ML estimates for known or invented materials (not simulated directly).

triclinic H<sub>13</sub>NO<sub>2</sub>P<sub>10</sub>Zn (space group P-1, #2) by ML-r2SCAN+rVV10 → predicted band gap 3.06 eV
YTiAg2 (space group P4mm) by ML-r²SCAN → predicted band gap 0.00 eV
monoclinic C<sub>2</sub>NTi<sub>4</sub>V<sub>2</sub>W (space group C2/m, #12) by ML-PBEsol → predicted band gap 0.00 eV
rhombohedral In<sub>2</sub>SbSc<sub>3</sub>Se<sub>2</sub>Te (space group R3m, #160) by ML-r2SCAN+rVV10 → predicted band gap 0.00 eV